Within ML-DFT-r2SCAN, Zn8Ge (space group I4/mmm) (remark: without LO-TO splitting) is found to have a highest phonon wavenumber at q = 0 (without LO–TO splitting) of 184 cm⁻¹.
amorphous Si83Sc17 oxide was studied in ML-DFT-r2SCAN (remark: a learned potential made the glass), where its static relative permittivity equals 5.11.
Within ML-r2SCAN+rVV10 with HSE06 band edges, the interface between CuAu (101) and ZrO2-terminated BaZrO3 (001) is found to have a Schottky barrier height for electrons of 2.00 eV.
CaYAu4O8 (space group Pmm2) was studied in ML-DFT-r2SCAN, where its heat of formation equals -1.27 eV per atom.
ScVO2 (space group C2/m) was studied in ML-DFT-HSE06, where its heat of formation equals -2.85 eV per atom.
The (101) surface of Gd3Ir (space group Pnma) was studied in ML-DFT-r2SCAN, where its surface energy per unit area equals 0.98 J/m^2.
LaMg3As3 (space group Pnma) was studied in ML-DFT-r2SCAN, where its heat of formation equals -1.06 eV per atom.
Within ML-DFT-HSE06, the (102) surface of Na4NpSe5 (space group P-42_1m) (from the bulk band edges) is found to have a VBM depth below vacuum of 5.28 eV.
Within ML-r2SCAN+rVV10 with HSE06 band edges, the interface between K (110) and Si2N2O (010) is found to have a Schottky barrier height for electrons of 3.13 eV.
Within ML-DFT-r2SCAN, NbRh3Zn2 (space group Cmmm) is found to have an intrinsic resistivity at 300 K of 26.3 uOhm cm.
Within ML-DFT-r2SCAN, Ir and Ru on each other's sites in In3IrRu2 (space group P4/mmm) (charge: 0) is found to have an energy required to interchange two atoms on nearby lattice sites of -0.16 eV.
Within ML-DFT-r2SCAN, Cu4SiP10 (space group R3m) is found to have a heat of formation of -0.15 eV per atom.
Within ML-r2SCAN+U, Fe2RhBO6 (space group P2_1/c) is found to have a bulk modulus of 223 GPa.
Within ML-r2SCAN, quasi-harmonic to first order, Ba3O(TeO3)2 (space group P2/c) is found to have an α_V/3 at 300 K (r2SCAN) of 16.5 ppm/K.
Within ML-DFT-HSE06, amorphous Sb64Mg36 oxide (remark: a learned potential made the glass) is found to have an estimated gap with tail states of 3.77 eV.
Within ML-r2SCAN+D4, Sm3Ga2Fe2Cu2S11 (space group Cc) is found to have a bulk modulus of 69 GPa.
1L ZrSe3 contacted by TiN (110) was studied in ML-r2SCAN+rVV10, where its unrelaxed work of separation W_sep equals 2.28 J/m^2.
Within ML-DFT-r2SCAN, Sc2Co12B7 (space group P-6) is found to have a bulk modulus of 236 GPa.
Hf15In8B12Se3S2 (space group P-6m2) was studied in ML-DFT-r2SCAN, where its G equals 73 GPa.
Within ML-r2SCAN with HSE06 band edges, H in an interstitial position (H(i)) in Sr6CaHf(AlO3)6 (space group R-3) (defect formation energy minimized over growth conditions) (remark: further charges may be stable) is found to have a formation energy with the Fermi level at midgap of 0.81 eV.
Within ML-r2SCAN+rVV10, the fluorite CaF2 (111)/cubic TiC (100) interface, coincidence cell 2 (remark: this method failed a lab check) is found to have a work of separation W_sep of 0.67 J/m^2.
Within ML-DFT-r2SCAN, the interface between RuGa and BeTe (110) is found to have an interfacial energy σ of 0.85 J/m^2.
calcium chromite spinel (absolute temperature 300 K) was studied in ML-r2SCAN+U, where its phonon thermal conductivity of the isotopically pure crystal equals 18.1 W m⁻¹ K⁻¹.
Within ML-r2SCAN, quasi-harmonic to first order, ZrSnH (space group C2/m) is found to have an α_V/3 at 300 K (r2SCAN) of 10.0 ppm/K.